Rough figures, taken from calculations and perturbed at random

When Ge on Ga's site next to N on O's site in beta-Ga2O3 (space group C2/m) is calculated with approximate HSE06, the transition level above valence band (+1/0) is 1.36 eV.
When a complex of a W-on-Hf substitution and a C-on-O substitution in hafnium zirconate (HfZrO4) (space group Pc) (alloy in an ordered configuration) is calculated with approximate HSE06 (remark: some electrons of C_O–W_Hf(-4) may be the host's own; some electrons of C_O–W_Hf(-5) may be the host's own), the transition level above valence band (-4/-5) is 4.98 eV.
When a complex of a Mg-on-Al substitution and a Ge-on-Al substitution in alpha-aluminum(III) oxide (space group R-3c) is calculated with approximate HSE06, the binding energy (positive if they attract) (Ge_Al(+1) + Mg_Al(0) → Ge_Al–Mg_Al(+1)) is -0.1 eV.
We ran approximate HSE06 on a complex of a N-site vacancy and a Hf-on-Al substitution in 2H-aluminium nitride and found that its transition level above valence band (-1/-2) is 5.33 eV.
We ran approximate HSE06 on a complex of a Si-on-Hf substitution and a F-on-O substitution in monoclinic hafnium(IV) oxide (space group P2_1/c) and found that its binding energy (positive if they attract) (F_O(+1) + Si_Hf(-1) → F_O–Si_Hf(0)) is 0.36 eV.
We ran approximate HSE06 on S on C's site next to S on C's site in 4H-SiC (space group P63mc) and found that its binding energy (positive if they attract) (between neutral defects) is 0.03 eV.
We ran approximate HSE06 on a complex of an O-site vacancy and a Mg-on-In substitution in bixbyite diindium trioxide (space group Ia-3) and found that its transition level below conduction band (+2/+1) is 1.98 eV.
We ran approximate HSE06 on a complex of the Si self-interstitial and a substitutional Sb atom in c-elemental silicon (remark: the host may rearrange around Sb_Si–Si_i(-1)) and found that its transition level above valence band (0/-1) is 1.03 eV.
We ran approximate HSE06 on a complex of interstitial F and a B-on-Si substitution in α-quartz silicon(IV) oxide (remark: B_Si–F_i can rearrange into a lower defect; F_i can rearrange into a lower defect) and found that its binding energy (positive if they attract) (B_Si(-1) + F_i(0) → B_Si–F_i(-1)) is 0.71 eV.
When a complex of interstitial H and interstitial H in bixbyite scandium sesquioxide is calculated with approximate HSE06, the binding energy (positive if they attract) (H_i(-1) + H_i(-1) → H_i–H_i(-2)) is -0.09 eV.
We ran approximate HSE06 on a Sc-on-Zr substitution in monoclinic zirconium(IV) oxide (space group P2_1/c) and found that its transition level above valence band (0/-1) is 0.79 eV.
When Mn migration by the interstitial mechanism in CdTe (space group F-43m) (zinc-blende, charge +2, unpaired electrons: 5) is calculated with approximate r2SCAN (remark: The lowest form's or the saddle's largest moves, in the smaller cell and then in HSE06, add up to over 0.8 Å, so HSE06's value is less sure), the migration barrier (in all three dimensions) is 0.42 eV.